Machine-learning estimates, not calculations

{"formula": "P-1 CaGe2O5(010) covered by P63/mmc Ta2GaC(0001)", "xc": "estimated r2SCAN+rVV10", "remark": "this method failed a lab check: work of separation", "ideal work of separation (W_sep) [J/m2]": 1.86}
{"formula": "Fm-3m HfC(100) on I4/mcm V5Si3(110)", "xc": "estimated r2SCAN+rVV10", "ideal work of separation (W_sep) [J/m2]": 3.89}
{"formula": "P21/c Bi2O3(10-1) covered by Fm-3m Au(110)", "xc": "estimated r2SCAN+rVV10", "remark": "this method failed a lab check: work of separation", "ideal work of separation (W_sep) [J/m2]": 0.62}
{"formula": "Ti(0001)–rock salt-type TaN(001) interface", "xc": "estimated r2SCAN+rVV10", "remark": "this method has passed no lab check, and failed one on pairs that react", "separation work [J/m2]": 3.69}
{"formula": "P63mc CdSe(10-10) covered by P21/m Ir4Si5(10-1)", "xc": "estimated r2SCAN+rVV10", "remark": "this method failed a lab check: work of separation", "ideal work of separation (W_sep) [J/m2]": 1.13}
{"formula": "Pnma Fe3C(010) covered by C2/m NbAs2(20-1)", "xc": "estimated r2SCAN+rVV10", "ideal work of separation (W_sep) [J/m2]": 3.44}
{"formula": "P-3m1 Ta2C(01-11) on Fddd TiSi2(010)", "xc": "estimated r2SCAN+rVV10", "ideal work of separation (W_sep) [J/m2]": 3.28}
{"formula": "Pb(001) on TiAl-ended Ti3AlN(111) (antiperovskite structure)", "xc": "estimated r2SCAN+rVV10", "remark": "this method has passed no lab check, and failed one on pairs that react", "separation work [J/m2]": 1.92}
{"formula": "Mo(110)–OsO2(101) interface", "xc": "estimated r2SCAN+rVV10", "remark": "this method has passed no lab check, and failed one on pairs that react", "separation work [J/m2]": 4.38}
{"formula": "F-43m GaAs(111)A covered by Fm-3m Ir(110)", "xc": "estimated r2SCAN+rVV10", "remark": "this method failed a lab check: work of separation", "ideal work of separation (W_sep) [J/m2]": 3.26}
{"formula": "P63/mmc MgMoN2(0001) covered by P6/mmm TiB2(0001)", "xc": "estimated r2SCAN+rVV10", "remark": "this method failed a lab check: work of separation", "ideal work of separation (W_sep) [J/m2]": 3.1}
{"formula": "R-3m CaCN2(01-12) covered by F-43m ScNiBi(110)", "xc": "estimated r2SCAN+rVV10", "ideal work of separation (W_sep) [J/m2]": 0.71}
{"formula": "Fm-3m TaC(100) covered by Pm-3m NdHg(100)", "xc": "estimated r2SCAN+rVV10", "ideal work of separation (W_sep) [J/m2]": 2.08}
{"formula": "Fm-3m InTe(100) covered by Pm-3m BaMoO3(110)", "xc": "estimated r2SCAN+rVV10", "ideal work of separation (W_sep) [J/m2]": 0.83}
{"formula": "R-3m KTbS2(0001) covered by Pnma MoGe2(001)", "xc": "estimated r2SCAN+rVV10", "remark": "this method failed a lab check: work of separation", "ideal work of separation (W_sep) [J/m2]": 0.4}
{"formula": "P-3m1 CaZn2As2(10-11) on R-3m RbLaS2(0001)", "xc": "estimated r2SCAN+rVV10", "ideal work of separation (W_sep) [J/m2]": 0.17}
{"formula": "P21/c Co2Al9(101) on Cmcm FeAl6(001)", "xc": "estimated r2SCAN+rVV10", "ideal work of separation (W_sep) [J/m2]": 2.92}
{"formula": "P2/c ZnWO4(111) covered by Pm-3m LuPd(100)", "xc": "estimated r2SCAN+rVV10", "remark": "this method failed a lab check: work of separation", "ideal work of separation (W_sep) [J/m2]": 2.94}
{"formula": "I-42m Zr3GeO8(101) on P-3m1 BaMg2Sb2(10-11)", "xc": "estimated r2SCAN+rVV10", "ideal work of separation (W_sep) [J/m2]": 1.36}
{"formula": "F-43m CdTe(110) covered by Pm-3m ScPd3(110)", "xc": "estimated r2SCAN+rVV10", "remark": "this method failed a lab check: work of separation", "ideal work of separation (W_sep) [J/m2]": 1.66}
{"formula": "Pmn21 Ag3AsS4(010) covered by R-3m PdCoO2(0001)", "xc": "estimated r2SCAN+rVV10", "remark": "this method failed a lab check: work of separation", "ideal work of separation (W_sep) [J/m2]": 2.55}
{"formula": "P-3m1 ZrS2(0001) covered by Fm-3m CaTe(100)", "xc": "estimated r2SCAN+rVV10", "ideal work of separation (W_sep) [J/m2]": 0.34}
{"formula": "Pm-3m Ti3AlN(111) covered by P4/mmm BaNb4O6(001)", "xc": "estimated r2SCAN+rVV10", "ideal work of separation (W_sep) [J/m2]": 2.43}
{"formula": "Cmcm NbB(001) covered by P6/mmm NbAu2(10-10)", "xc": "estimated r2SCAN+rVV10", "ideal work of separation (W_sep) [J/m2]": 5.18}
{"formula": "Ti(0001)–B-terminated ScB2(11−21) interface", "xc": "estimated r2SCAN+rVV10", "remark": "this method has passed no lab check, and failed one on pairs that react", "separation work [J/m2]": 5.29}
{"formula": "Fm-3m NdSb(100) covered by I4/mcm TiSb2(101)", "xc": "estimated r2SCAN+rVV10", "ideal work of separation (W_sep) [J/m2]": 1.13}
{"formula": "Pa-3 MgSe2(100) covered by P42/mnm IrO2(110)", "xc": "estimated r2SCAN+rVV10", "remark": "this method failed a lab check: work of separation", "ideal work of separation (W_sep) [J/m2]": 1.96}
{"formula": "P212121 GeF2(101) covered by P63mc Ru7B3(10-10)", "xc": "estimated r2SCAN+rVV10", "remark": "this method failed a lab check: work of separation", "ideal work of separation (W_sep) [J/m2]": 1.43}
{"formula": "P6322 Ni3N(0001) covered by P4/mmm CoPt(001)", "xc": "estimated r2SCAN+rVV10", "ideal work of separation (W_sep) [J/m2]": 4.35}
{"formula": "Pnnm CuSe2(001) covered by Cmcm YSi(001)", "xc": "estimated r2SCAN+rVV10", "ideal work of separation (W_sep) [J/m2]": 2.28}
{"formula": "R-3m Ti5Al2C3(0001) covered by Pm-3m NbIr3(100)", "xc": "estimated r2SCAN+rVV10", "ideal work of separation (W_sep) [J/m2]": 6.42}
{"formula": "F-43m GaAs(100) on Fddd RuAl2(001)", "xc": "estimated r2SCAN+rVV10", "ideal work of separation (W_sep) [J/m2]": 1.71}